MgIn2SnN4 [I-42m] | ML-r2SCAN + spin-orbit coupling | valence-band spin splitting: 0.01 meV
Sn₅H₁₃NO₇ [P2₁2₁2, No. 18] | ML-r2SCAN + spin-orbit coupling | valence-band spin splitting: 0.20 meV
C₁₃H₂₁BrN₂O [P-1, No. 2] | ML-r2SCAN + spin-orbit coupling | valence-band spin splitting: 0.00 meV
Be₆Mg₂KCsF₁₈ [P-6c2, No. 188] | ML-r2SCAN + spin-orbit coupling | valence-band spin splitting: 0.08 meV
GaPo [C2/m] | ML-r2SCAN + spin-orbit coupling | valence-band spin splitting: 0.00 meV
HfZnBa₂S₅ [P2₁3, No. 198] | ML-r2SCAN + spin-orbit coupling | valence-band spin splitting: 0.03 meV
H₂SrO₂ [P2₁/c, No. 14] | ML-r2SCAN + spin-orbit coupling | valence-band spin splitting: 0.00 meV
AgSrSeBr [R-3m, No. 166] | ML-r2SCAN + spin-orbit coupling | valence-band spin splitting: 0.00 meV
GeMg₂F₈ [I-42m, No. 121] | ML-r2SCAN + spin-orbit coupling | valence-band spin splitting: 0.08 meV
ThTiCd₂O₆ [P2₁/c, No. 14] | ML-r2SCAN + spin-orbit coupling | valence-band spin splitting: 0.00 meV
Ca2PdO4 [Cmce] | ML-r2SCAN + spin-orbit coupling | valence-band spin splitting: 0.00 meV
Ba₈As₃PBr₄ [R-3m, No. 166] | ML-r2SCAN + spin-orbit coupling | valence-band spin splitting: 0.00 meV
HgTlSb₂TeBr₃ [Fmm2, No. 42] | ML-r2SCAN + spin-orbit coupling | valence-band spin splitting: 45.58 meV
SrLi₂GeSe₄ [I-42m, No. 121] | ML-r2SCAN + spin-orbit coupling | valence-band spin splitting: 0.05 meV
ordered Sn₀.₅Ge₃.₅N₅ [Pc, No. 7] | ML-r2SCAN + spin-orbit coupling | valence-band spin splitting: 0.35 meV
Ca₈BrN₄F₃ [R3m, No. 160] | ML-r2SCAN + spin-orbit coupling | valence-band spin splitting: 0.13 meV